Surrogate-model predictions for known or invented materials:

ML-r2SCAN+U run on triclinic W4PoO15 in P-1, #2 finished: bulk modulus K = 56 GPa